Crystal; Theory; Remark; Work of separation W_sep [J/m^2]
film of SrMoO₄(101) [I4₁/a] on ThTe(111) [Pm3̄m], fit 3; ML-r2SCAN+rVV10; this method failed a lab check; 1.95
film of Al₂O₃(011̄2) [R3̄c] on Ti₂InN(101̄0) [P6₃/mmc]; ML-r2SCAN+rVV10; this method failed a lab check; 1.09
film of IrSi(011) [Pnma] on Si₂CN₄(100) [Aea2]; ML-r2SCAN+rVV10; this method failed a lab check; 1.57
film of BN(0001) [P6₃/mmc] on SrHBr(001) [P4/nmm]; ML-r2SCAN+rVV10; this method failed a lab check; 0.24
Fm-3m NaI(100) on Fm-3m NbN(100); ML-r2SCAN+rVV10; this method failed a lab check; 0.47
film of SrF₂(110) [Fm3̄m] on Ga₇Te₁₀(011̄2) [R32]; ML-r2SCAN+rVV10; this method failed a lab check; 0.42
film of Ti₃InN(100) [Pm3̄m] on LiF(100) [Fm3̄m]; ML-r2SCAN+rVV10; this method failed a lab check; 0.69
film of LiGa(110) [Fd3̄m] on SiGe(110) [F4̄3m]; ML-r2SCAN+rVV10; this method failed a lab check; 2.10